Within ML-r2SCAN, Au₂AgPtCa₄ (R-3m) is found to have a shear modulus of elasticity of 23.2 GPa. Within ML-r²SCAN+rVV10, CsTmCoSe3 (Cmcm) is found to have a shear modulus of elasticity of 19.8 GPa. Within ML-r²SCAN with HSE06 band edges, F on O's site in AgAlTi2O6 (C2/c) (remark: further charges may be stable) is found to have an acceptor level (0/-) above Ev of 3.54 eV. amorphous Sb14Si7S79 was studied in ML-HSE06 (remark: a learned potential made the glass), where its predicted electronic gap not counting tail states equals 2.45 eV. Within ML-r2SCAN, ScCNbO₆ (Pmc2₁) is found to have a formation energy from the elements of -2.64 eV per atom. Within an ML model of a learned potential, amorphous Ge16Ta5As3Te70Se6 is found to have a mass density (ρ) of 5.34 g/cm^3. Within ML-r²SCAN with HSE06's shift, a-Si–Ca–O–N (35.7 at.% Si, 3.1 at.% Ca, 34.2 at.% O and 26.9 at.% N) (remark: a learned potential made the glass; this method failed a lab check) is found to have a predicted optical band gap (Tauc) of 5.21 eV. Within ML-r2SCAN, the (111) facet of Cu₂Mg₃La₂ (C2/m) is found to have a work function of 3.14 eV. Within ML-r²SCAN with HSE06 band edges, a magnesium interstitial in Mg₂CaAs₂ (P-3m1) (optimal growth conditions for forming the defect) (remark: further charges may be stable) is found to have a formation energy for EF in the middle of the band gap of 1.08 eV. Within ML-r2SCAN, MnNi₉Sb₅Rh₂ (Cmmm) is found to have a predicted Eg of 0.00 eV. Within ML-HSE06, CaNi₂B₂O₆ (R-3) is found to have an ε(0) of 8.9. Ti2Ni3 (Cmcm) was studied in ML-r2SCAN, where its predicted Eg equals 0.00 eV. Within ML-r2SCAN, Ga₂CuRuLa (P4/nmm) is found to have a bulk modulus B0 of 105 GPa. Within ML-r2SCAN, ruthenium dissolved at low concentration in fcc Pd is found to have an enthalpy of dissolution of the solute from its elemental form of 0.49 eV. the MoO₂(010)–Rh(001) interface was studied in ML-r²SCAN+rVV10 (remark: this method failed a lab check), where its work of separation equals 2.23 J/m2. A substitutional barium impurity at the gallium site in GaN (Fm-3m) was studied in ML-HSE06 (remark: further charges may be stable), where its donor level (+/0) above Ev equals 0.80 eV. Ca2MnGaO5 (Pnma) was studied in ML-r²SCAN+U, where its predicted Eg equals 1.27 eV. Ga₂Ir₂Ba (Fddd) was studied in ML-r2SCAN, where its bulk modulus B0 equals 100 GPa. Rh₄Pt₈Zn₉Hf₃ (Fdd2) was studied in ML-PBEsol + SOC, where its electrical resistivity at 300 K equals 33.5 μΩ-cm. Cd₄AsP₃H₄O₁₂ (P2₁2₁2) (temperature: 300) was studied in ML-r2SCAN, where its r2SCAN-BTE orientationally averaged lattice thermal conductivity at 300 K in the isotopically pure limit equals 1.01 W/mK. CuRbTeS₃ (Pmn2₁) was studied in ML-HSE06, where its predicted Eg equals 2.08 eV. Within ML-PBEsol+U, La2V2O7 (Fd-3m) is found to have an ε(0) of 165. GaSbO₄ (Cm) was studied in ML-r²SCAN, quasi-harmonic to first order, where its average linear CTE at 300 K (r2SCAN) equals 4.9 ×10⁻⁶ K⁻¹. Within ML-r2SCAN, Y2Cu3Si (Fmmm) is found to have a bulk modulus B0 of 93 GPa. Within ML-r²SCAN+rVV10, InSb(110) covered by RbAgO(100) (remark: this method failed a lab check) is found to have a work of separation of 0.48 J/m2. BaCaAs2O7 (P-1) was studied in ML-r2SCAN (remark: without LO-TO splitting), where its highest-frequency Γ mode without LO–TO splitting equals 903 cm⁻¹. Within ML-r2SCAN, BaSr (P2) is found to have an ωp of 1.14 eV. PdLaCa₅ (R-3m) was studied in ML-r2SCAN, where its shear modulus of elasticity equals 11.0 GPa. a-Ge–Y–O (30.5 at.% Ge, 3.4 at.% Y and 66.1 at.% O) was studied in an ML model of a learned potential, where its mass density (ρ) equals 3.42 g/cm^3. Within ML-r2SCAN, Bi₂NiBa (Fddd) is found to have a bulk modulus B0 of 42.6 GPa. Ba₄Sb₂O(001) covered by SrPd₂(100) was studied in ML-r²SCAN+rVV10 (remark: this method failed a lab check), where its work of separation equals 1.24 J/m2. RhSr₂Sb₂ (C2/m) was studied in ML-r²SCAN+rVV10, where its bulk modulus B0 equals 53 GPa.